Learned estimates of DFT results for materials that may not exist (not simulated directly)

Compound & Symmetry & Case & Functional & Monoisotopic lattice thermal conductivity [W/m-K] \\
\hline
monoclinic Bi$_2$CoP$_2$S$_7$ & P2/c, no. 13 & at 300 K & ML-r2SCAN+rVV10 & 1.04 \\